Estimates, from a fitted model

For each compound: ML-estimated heat conductivity [W/(m K)]; ML-estimated θ_D [K]; ML-estimated volume per atom V₀ [Å³]; ML-estimated hardness [GPa]; ML-estimated highest phonon frequency [cm⁻¹]
Tl3MoS3.41Se0.59: 0.368 129 27.6 0.8 464
GaP0.1Sb0.9: 9.6 281 27.5 4.6 316
Rb3BiSe3: 0.57 132 37.2 0.65 179
NaTmSe2: 2.85 246 24.9 1.7 192
KGaS2: 2.77 249 24.9 1.5 394
Ca3Si2H4 (P21/c): 3.42 511 15.66 4.0 1275
Cu0.441K0.009Ag0.5InTe2: 1.53 173 31.3 1.5 179
Yb2Zr2O7 (Fd-3m): 2.51 503 12.61 14 748